Surrogate-model predictions

According to ML-predicted HSE06, a pair made of a vanadium interstitial defect and a substitutional W impurity at the Hf site in ferroelectric orthorhombic HfO₂ (remark: shallow levels aren't counted) has a (3-/2-) CTL above the VBM of 4.97 eV. At the ML-HSE06 level, a pair made of a vanadium interstitial defect and a substitutional Cd impurity at the Ga site in GaN (remark: shallow levels aren't counted) shows a (1+/2+) CTL above the VBM of 1.81 eV. According to estimated HSE06, the Sn_Si-B_C complex in 4H-SiC has a complex binding energy (B_C• + Sn_Si× -> (B_C–Sn_Si)•, positive means attraction) of 0.61 eV.